| Formula | Functional | Remark | Conduction band offset ΔE_c (positive if lower in the substrate) [eV] |
|---|---|---|---|
| Fm-3m Cs2PtCl6(100)/P21212 As2SO6(001) interface | ML-r²SCAN+rVV10 with HSE06 band edges | - | -1.24 |
| Ibam SiS2(010)/F-43m BP(110) interface | ML-r²SCAN+rVV10 with HSE06 band edges | - | 0.91 |
| R-3 MgTiO3(0001) on Fm-3m PbSe(110) | ML-r²SCAN+rVV10 with HSE06 band edges | - | 1.85 |
| Pnma LaYO3(100)/Cmcm AgCuS(010) interface | ML-r²SCAN+rVV10 with HSE06 band edges | - | 3.14 |
| R-3m MgAl2Se4(0001) on P-3m1 Rb2PtC2(10-10) | ML-r²SCAN+rVV10 with HSE06 band edges | - | -1.44 |
| Pnma Sb2Se3(100)/I-43m Ca4Al6O13(100) interface | ML-r²SCAN+rVV10 with HSE06 band edges | - | -2.43 |
| Fm-3m SrCl2(111)/Fd-3m C(111) interface | ML-r²SCAN+rVV10 with HSE06 band edges | - | 0.11 |
| I41/amd In2S3(001)/Pnma SrCO3(101) interface | ML-r²SCAN+rVV10 with HSE06 band edges | - | -3.06 |
| Pbcm CaNb2O4(011)/P63/mmc MoSe2(0001) interface | ML-r²SCAN+rVV10 with HSE06 band edges | - | 1.42 |
| Pnna BiTaO4(010) on Fm-3m Na2Se(111), fit 2 | ML-r²SCAN+rVV10 with HSE06 band edges | - | 0.11 |
| I-42d CuBS2(103) on R-3c Al2O3(0001) | ML-r²SCAN+rVV10 with HSE06 band edges | - | -3.69 |
| R-3m RbTmS2(0001)/R-3m NaInSe2(11-20) interface, lattice match 2 | ML-r²SCAN+rVV10 with HSE06 band edges | 4f levels left out | 2.80 |
| R-3c FeBO3(0001) on P4/nmm BaHfN2(001) | ML-r²SCAN+rVV10 with HSE06 band edges | - | -0.83 |
| Fm-3m SrCl2(111) on P-3m1 CaBe2N2(10-11) | ML-r²SCAN+rVV10 with HSE06 band edges | - | -0.95 |
| P63mc BeO(10-10)/I41/amd YVO4(100) interface | ML-r²SCAN+rVV10 with HSE06 band edges | - | 5.41 |
| Fm-3m SnTe(100)/P-43m Cu3TaS4(110) interface | ML-r²SCAN+rVV10 with HSE06 band edges | - | -1.29 |
| Cmc21 Bi2SiO5(100) on P-4m2 AlGaAs2(100) [zincblende (110)] | ML-r²SCAN+rVV10 with HSE06 band edges | - | -0.52 |
| Fm-3m ScN(100)/Imma Zn2SnO4(010) [spinel (110)] interface | ML-r²SCAN+rVV10 with HSE06 band edges | - | -0.03 |
| P21/m ZrS3(001)/I4/mmm Rb2CaH4(001) interface | ML-r²SCAN+rVV10 with HSE06 band edges | - | -3.60 |
| Fm-3m CaTe(100) on Pmn21 Cu2ZnSiS4(010), fit 2 | ML-r²SCAN+rVV10 with HSE06 band edges | - | 0.06 |
| I4/mmm Ba2ZrO4(001)/Fm-3m SrSe(100) interface | ML-r²SCAN+rVV10 with HSE06 band edges | - | 0.41 |
| P4/nmm BiOI(001) on P-3m1 La2O3(0001) | ML-r²SCAN+rVV10 with HSE06 band edges | - | -3.96 |
| P42/nmc ZrO2(101)/Fd-3m MgAl2O4(110) interface | ML-r²SCAN+rVV10 with HSE06 band edges | - | -1.46 |
| P4/mmm K2PdCl4(001)/R-3m MgCN2(01-12) interface | ML-r²SCAN+rVV10 with HSE06 band edges | - | -2.04 |
| Pna21 ZnGeN2(010) on Fddd SrN6(001) | ML-r²SCAN+rVV10 with HSE06 band edges | - | -0.84 |
| F-43m LiZnP(110)/P2/c ScNbO4(110) interface | ML-r²SCAN+rVV10 with HSE06 band edges | - | 0.48 |
| F-43m ZnSe(100)/I-42d CuGaS2(101) interface | ML-r²SCAN+rVV10 with HSE06 band edges | - | -0.05 |
| Fm-3m Na2S(110)/Pm-3m Rb3AuO(110) interface | ML-r²SCAN+rVV10 with HSE06 band edges | - | 0.91 |
| I-42d CuGaS2(101)/Cmce FeSi2(201) interface | ML-r²SCAN+rVV10 with HSE06 band edges | - | 0.15 |
| P-3m1 Ge2As2Te5(0001)/P42/mnm MgF2(100) interface | ML-r²SCAN+rVV10 with HSE06 band edges | - | -2.50 |
| Pnma Sb2S3(100)/Cmce Bi2TeO6(111) interface | ML-r²SCAN+rVV10 with HSE06 band edges | - | 0.61 |
| I4/mcm AgAuF4(112)/I-42d CuInSe2(101) interface | ML-r²SCAN+rVV10 with HSE06 band edges | - | 0.39 |